These calculated values have been blurred a little, so none is exact

According to approximate r2SCAN, Ga interstitial with charge +1 in cubic BN has a rate-limiting migration barrier (in all three dimensions) of 5.47 eV.
At the approximate r2SCAN level, mobile interstitial Si carrying total charge +4 in wurtzite ZnO shows a migration enthalpy (within the (0 0 1) plane) of 2.45 eV.
According to approximate r2SCAN, the Be_Ca–V_Ca complex in the -2 charge state in fluorite CaF2 has a migration barrier (in all three dimensions) of 1.7 eV.
According to approximate r2SCAN, interstitial Cr in charge state +3 in HfO2 (P21/c) (monoclinic, unpaired electrons: 3) has a migration barrier (along [1 0 1]) of 2.56 eV.